Machine-learning estimates, not calculations

crystal  space group  system  method  result
tetragonal O2 Zr1  P4_2/nmc  tin diffusing interstitially, tetragonal, charge state +4  ML-estimated hybrid DFT (HSE06)  migration barrier 2.64 eV
4H-SiC  P6_3mc  carbon on the silicon site paired with zinc at the silicon position (C_Si–Zn_Si)  surrogate hybrid DFT (HSE06)  binding energy (positive if they attract) (Fermi level at mid-gap) 0.08 eV
m-HfO2  -  hafnium monovacancy paired with interstitial copper (V_Hf–Cu_i)  ML-estimated hybrid DFT (HSE06)  binding energy (positive if they attract) (Fermi level at mid-gap) 3.96 eV
monoclinic ordered Hf0.5Zr0.5O2  Pc  scandium at the hafnium position paired with zinc at the zirconium position (Sc_Hf–Zn_Zr), an ordered alloy  surrogate hybrid DFT (HSE06)  binding energy (positive if they attract) (Fermi level at the conduction band's bottom) -0.35 eV